Estimated by a model fitted to DFT

With estimated HSE06, we obtain for the As–N complex (As_O–N_i) in A-La2O3 (remark: shallow levels aren't counted) a (+2/0) charge transition level above the VBM of 2.68 eV.
Calculations on the vacancy–Na complex (Vac_Si–Na_i) in c-Si with ML-HSE06 (remark: shallow levels aren't counted) yield an acceptor ionization energy (0/-1) of 0.69 eV.
Calculations on the As–O complex (As_C–O_i) in cubic diamond (C) with ML-estimated HSE06 (remark: shallow levels aren't counted) yield a (+1/-1) charge transition level above the VBM of 2.69 eV.
Calculations on the Cu–Ni complex (Cu_i–Ni_i) in c-In2O3 with ML-estimated HSE06 (remark: shallow levels aren't counted) yield a (+3/+2) charge transition level above the VBM of 1.72 eV.
Calculations on the Li–vacancy complex (LiAl–VAl) in wurtzite AlN [P6_3mc] with ML-predicted HSE06 (remark: shallow levels aren't counted) yield a (+1/0) charge transition level above the VBM of 1.09 eV.
With ML-estimated HSE06, we obtain for the Ga–La complex (GaO–LaZr) in monoclinic HfZrO4 [Pc] (chemically ordered alloy) (remark: shallow levels aren't counted) a (+2/0) charge transition level above the VBM of 2.95 eV.
Calculations on the Al–Nb complex (AlSi–NbSi) in tetragonal HfSiO4 [I4_1/amd] with ML-predicted HSE06 (remark: shallow levels aren't counted) yield a (-1/-2) charge transition level above the VBM of 5.88 eV.
Calculations on the N–O complex (N_i–O_i) in β-Ga2O3 with ML-HSE06 (remark: shallow levels aren't counted) yield an acceptor ionization energy (0/-1) of 2.66 eV.
With ML-HSE06, we obtain for the Si–Be complex (Si_Ga–Be_i) in alpha-GaN (remark: shallow levels aren't counted) a (+3/+1) charge transition level above the VBM of 2.81 eV.
With ML-predicted HSE06, we obtain for the Se–H complex (Se_O–H_i) in alpha-Al2O3 [R-3c] (remark: shallow levels aren't counted) a (+2/+1) charge transition level above the VBM of 1.28 eV.
With estimated HSE06, we obtain for the Mo–Y complex (MoSn–YSn) in tetragonal SnO (remark: shallow levels aren't counted) a (+2/+1) charge transition level above the VBM of 0.24 eV.
With surrogate HSE06, we obtain for the Na–F complex (Na_W–F_i) in 2H-WS2 (remark: shallow levels aren't counted) a (-2/-3) charge transition level above the VBM of 1.31 eV.
Calculations on Ta on Si's site next to Zn on Si's site in beta-Si3N4 [P63/m] with ML-estimated HSE06 (remark: shallow levels aren't counted) yield an acceptor ionization energy (0/-1) of 0.89 eV.
With ML-HSE06, we obtain for the Li–S complex (LiHf–SO) in monoclinic HfO2 [P2_1/c] (remark: shallow levels aren't counted) a (+3/+1) charge transition level above the VBM of 1.88 eV.
Calculations on S at the C position neighboring the vanadium interstitial in 4H-SiC with surrogate HSE06 (remark: shallow levels aren't counted) yield a (+2/+1) charge transition level above the VBM of 1.57 eV.
With ML-predicted HSE06, we obtain for the Lu–Ni complex (Lu_Zn–Ni_i) in wurtzite ZnO (remark: shallow levels aren't counted) a (+2/+1) charge transition level above the VBM of 1.66 eV.
Calculations on the Fe–vacancy complex (FeSi–VN) in orthorhombic Si2N2O [Cmc2_1] with ML-estimated HSE06 (remark: shallow levels aren't counted) yield a (-2/-3) charge transition level above the VBM of 5.79 eV.
With ML-estimated HSE06, we obtain for the Ga–Hf complex (GaMo–HfMo) in 2H-MoS2 (remark: shallow levels aren't counted) a (-1/-2) charge transition level above the VBM of 0.51 eV.
With estimated HSE06, we obtain for the C–Co complex (C_Se–Co_i) in 2H-WSe2 [P6_3/mmc] (remark: shallow levels aren't counted) an acceptor ionization energy (0/-1) of 0.73 eV.
Calculations on the Li–F complex (Li_B–F_i) in c-BN with ML-HSE06 (remark: shallow levels aren't counted) yield a (-1/-2) charge transition level above the VBM of 3.01 eV.
Calculations on the B–Cl complex (BIn–ClP) in zinc blende InP with ML-predicted HSE06 (remark: shallow levels aren't counted) yield a (+2/0) charge transition level above the VBM of 1.05 eV.
With ML-estimated HSE06, we obtain for the Ca–Ca complex (CaB–CaB) in zinc blende BAs (remark: shallow levels aren't counted) a (-1/-2) charge transition level above the VBM of 1.19 eV.
With ML-HSE06, we obtain for As on Ge's site next to interstitial vanadium (V, which isn't a vacancy) in diamond-cubic Ge [Fd-3m] (remark: shallow levels aren't counted) a (+2/+1) charge transition level above the VBM of 0.3 eV.
Calculations on the Ca–W complex (CaZr–WZr) in baddeleyite (ZrO2) with ML-HSE06 (remark: shallow levels aren't counted) yield a (+2/0) charge transition level above the VBM of 0.88 eV.
Calculations on the Sn–vacancy complex (SnTi–VTi) in rutile TiO2 with ML-predicted HSE06 (remark: shallow levels aren't counted) yield a (0/-4) charge transition level above the VBM of 1.09 eV.
With ML-HSE06, we obtain for the Re–Zn complex (ReSr–ZnSr) in tetragonal SrTiO3 [I4/mcm] (remark: shallow levels aren't counted) a (+4/+3) charge transition level above the VBM of 1.26 eV.
Calculations on the Ag–Sr complex (AgZn–SrZn) in zinc blende ZnS with estimated HSE06 (remark: shallow levels aren't counted) yield an acceptor ionization energy (0/-1) of 0.67 eV.
Calculations on the Ge–H complex (Ge_Cd–H_i) in zinc blende CdTe with surrogate HSE06 (remark: shallow levels aren't counted) yield a (+3/+1) charge transition level above the VBM of 0.23 eV.
With estimated HSE06, we obtain for the Be–C complex (BeSi–CO) in low quartz (SiO2) (remark: shallow levels aren't counted) a (-1/-2) charge transition level above the VBM of 5.84 eV.
Calculations on P on Zn's site next to interstitial Se in zinc-blende ZnSe [F-43m] with ML-predicted HSE06 (remark: shallow levels aren't counted) yield a (+1/-1) charge transition level above the VBM of 1.72 eV.
Calculations on a complex of Br incorporated on the As sublattice and In incorporated on the Ga sublattice in zinc blende GaAs with surrogate HSE06 (remark: shallow levels aren't counted) yield a (+2/0) charge transition level above the VBM of 0.97 eV.
Calculations on the I–Mn complex (IO–MnSc) in cubic Sc2O3 [Ia-3] with ML-HSE06 (remark: shallow levels aren't counted) yield an acceptor ionization energy (0/-1) of 4.21 eV.